{"compound": "Sr3CoScO6", "space_group": "R-3c", "method": "ML-r²SCAN+U", "hole effective mass mp* [m0]": 4.3}
{"compound": "amorphous Ni58N42", "method": "ML-r²SCAN", "remark": "a learned potential made the glass", "volumetric mass density [g/cm³]": 6.17}